Estimates for ideal, clean interfaces

Compound; Theory; Remark; Result
LaSn3(111) deposited on Ba5Nb4O15(0001); surrogate r2SCAN+rVV10; this method failed a lab check: work of separation; interface separation energy 0.59 J m-2
BaS3(001) deposited on cubic GeTe(100); surrogate r2SCAN+rVV10; -; interface separation energy 0.27 J m-2
MoC(11-20) deposited on RbHoS2(10-14); surrogate r2SCAN+rVV10; this method failed a lab check: work of separation; interface separation energy 1.19 J m-2
Fe3C(010) deposited on Nb3B4(001); surrogate r2SCAN+rVV10; -; interface separation energy 4.33 J m-2
NiSi(011) deposited on MoB(001); surrogate r2SCAN+rVV10; -; interface separation energy 3.31 J m-2
SrAl4O7(001) deposited on ScPtSb(110); surrogate r2SCAN+rVV10; -; interface separation energy 1.88 J m-2
NdHg(110) deposited on La2TiO5(001); surrogate r2SCAN+rVV10; this method failed a lab check: work of separation; interface separation energy 1.96 J m-2
Nb(110) deposited on CsICl2(01-12); surrogate r2SCAN+rVV10; this method failed a lab check: work of separation; interface separation energy 2.64 J m-2
ilmenite-type CaSnO3(0001) deposited on ZnPtF6(01-12); surrogate r2SCAN+rVV10; -; interface separation energy 0.68 J m-2
K2Se3(110) deposited on Bi2O2Se(101); surrogate r2SCAN+rVV10; -; interface separation energy 0.43 J m-2
Cd(0001) deposited on AgLaOS(001); surrogate r2SCAN+rVV10; this method failed a lab check: work of separation; interface separation energy 1.39 J m-2
Fd-3m LiZn(110) on Fm-3m PrN(100); surrogate r2SCAN+rVV10; this method failed a lab check: work of separation; interface separation energy 1.08 J m-2
I41/amd WB(001) on C2/m Ni3Sn4(20-1); surrogate r2SCAN+rVV10; -; interface separation energy 2.9 J m-2
GeSe(100) deposited on KF(100); surrogate r2SCAN+rVV10; -; interface separation energy 0.26 J m-2
Pd3Sn(100) deposited on Ag(111); surrogate r2SCAN+rVV10; -; interface separation energy 2.81 J m-2
Fm-3m Co2FeGa(100) on P63/mmc Pt2Si3(0001); surrogate r2SCAN+rVV10; -; interface separation energy 3.52 J m-2
Al-terminated Nb2AlC(0001)/Pb(001) interface; surrogate r2SCAN+rVV10; this method has passed no lab check, and failed one on pairs that react; work of interfacial separation per unit area 1.52 J m-2
Ti3B4(001) deposited on SrAgP(10-12); surrogate r2SCAN+rVV10; this method failed a lab check: work of separation; interface separation energy 1.87 J m-2
rhombohedral LaAlO3(01-12) deposited on BaSb2O6(10-12); surrogate r2SCAN+rVV10; -; interface separation energy 2.27 J m-2
P63/mmc Zr(10-11) on Pm-3m ZrIr3(111); surrogate r2SCAN+rVV10; -; interface separation energy 4.92 J m-2
Dy(0001) deposited on TiRu(100); surrogate r2SCAN+rVV10; -; interface separation energy 4.03 J m-2
Sc-terminated ScB2(11−21)/Ir(001) interface; surrogate r2SCAN+rVV10; this method has passed no lab check, and failed one on pairs that react; work of interfacial separation per unit area 4.19 J m-2
Ir2P(100) deposited on ZrSe2(0001); surrogate r2SCAN+rVV10; this method failed a lab check: work of separation; interface separation energy 1.63 J m-2
SnO2(110)/CuAu(101) interface; surrogate r2SCAN+rVV10; this method failed a lab check: a work of adhesion's change between two substrates; work of interfacial separation per unit area 1.42 J m-2
LaCu2(10-10) deposited on FePd(101); surrogate r2SCAN+rVV10; -; interface separation energy 2.98 J m-2
TaN(11-20) (P-6m2) deposited on NaNO3(10-11); surrogate r2SCAN+rVV10; this method failed a lab check: work of separation; interface separation energy 1.85 J m-2
Si2CN4(100) deposited on Ba2HfS4(001); surrogate r2SCAN+rVV10; -; interface separation energy 0.67 J m-2
MgSe(100) deposited on BaSrTi2O6(110) [perovskite (100)]; surrogate r2SCAN+rVV10; -; interface separation energy 0.95 J m-2
MgCl2(0001) deposited on MgRh2O4(111); surrogate r2SCAN+rVV10; -; interface separation energy 0.52 J m-2
Ta2Ni(110) deposited on Cr5B3(101); surrogate r2SCAN+rVV10; -; interface separation energy 5.81 J m-2
Cr(111) deposited on VB2(10-11); surrogate r2SCAN+rVV10; -; interface separation energy 3.94 J m-2
TaMoN(001) deposited on LaSF(001); surrogate r2SCAN+rVV10; this method failed a lab check: work of separation; interface separation energy 0.81 J m-2